Predictions of a model fitted to DFT for possibly hypothetical materials (not calculations).

## Sr2Pt5Au5 (Pmmm), (010) face
ML-RPBE results
adsorption energy of Cl by RPBE: -1.72 eV

## Lu2N (R-3m), (0001) face
ML-r2SCAN results
adsorption energy of O by r2SCAN: -3.88 eV

## Hf3NiSb2Se (Fd-3m), (111) face
an ML model of the study of adsorption in HSE06+D4 (starting from r2SCAN's structures) results
adsorption energy of F by HSE06+D4: -2.66 eV

## LaRh2In2 (P4/nmm), (102) surface
ML-RPBE results
adsorption energy of O by RPBE: -0.69 eV

## Gd4Sc6InN11 (P-3m1), (10-12) face
an ML model of the study of adsorption in HSE06+D4 (starting from r2SCAN+rVV10's structures) results
adsorption energy of CO by HSE06+D4: -1.74 eV

## Sr2TiSi18Pt7 (R-3), (11-20) face
ML-r2SCAN results
adsorption energy of H by r2SCAN: -0.58 eV

## Ti3B (I4/mmm), (105) face
ML-r2SCAN results
adsorption energy of O by r2SCAN: -3.70 eV

## Zr3Ru3Sb4 (I-43d), (110) face
an ML model of the study of adsorption in HSE06+D4 (starting from r2SCAN's structures) results
adsorption energy of Cl by HSE06+D4: -2.28 eV

## W2C (P-31m), (0001) surface
ML-r2SCAN results
adsorption energy of H by r2SCAN: -0.98 eV

## Zr16NbNi8Ru7 (C2/m), (10-1) face
ML-r2SCAN results
adsorption energy of H2O by r2SCAN: -0.99 eV

## Ti12ZnGa3 (P4/mmm), (001) face
ML-RPBE results
adsorption energy of N by RPBE: -3.34 eV

## Pd11Sn8 (Pnma), (100) face
ML-r2SCAN results
adsorption energy of H by r2SCAN: -0.21 eV

## Sc5Bi3 (I4/mmm), (001) surface
an ML model of the study of adsorption in HSE06+D4 (starting from r2SCAN's structures) results
adsorption energy of O by HSE06+D4: -1.41 eV

## Sc3Pd2Pt (P-3m1), (01-12) face
an ML model of the study of adsorption in HSE06 (starting from r2SCAN's structures) results
adsorption energy of CO by HSE06: -1.44 eV

## HfAl5Fe6Co3 (P2/m), (001) face
an ML model of the study of adsorption in HSE06 (starting from r2SCAN's structures) results
adsorption energy of H by HSE06: -0.74 eV

## Rb3SmHf10Ru2N12 (P-3m1), (01-11) face
ML-RPBE results
adsorption energy of N by RPBE: -0.72 eV